# Neural-network predictions for real and hypothetical materials (not simulated directly)

ML-r2SCAN+rVV10 with HSE06 band edges predicts that Cu3Au (111) deposited on CaZrO3 (001) has an electron barrier of 2.08 eV. ML-DFT-r2SCAN predicts that the (010) face of Pd2Sb (space group Pnma) has a work function of 4.68 eV. ML-DFT-r2SCAN gives Rb2ZnBr4 (space group P21/m) (remark: without LO-TO splitting) a top optical phonon of 229 cm-1. ML-r2SCAN+rVV10 gives a-Zn0.67B0.33O1.165 (remark: a learned potential made the glass) a formation energy of -1.95 eV/atom. ML-DFT-r2SCAN predicts that Sc4V2Al3C3 (space group C2/c) has a bulk modulus of 120 GPa. ML-r2SCAN+rVV10 gives a-Hf0.61Si0.19Al0.2O1.9 (remark: a learned potential made the glass) a formation energy of -3.48 eV/atom. ML-DFT-r2SCAN gives Pd4Se (space group P-421c) a mean linear thermal expansion at 300 K of 14.5 ppm/K. ML-DFT-r2SCAN gives Hg2AlCr3Se8 (space group R-3m) a shear modulus of 28.8 GPa.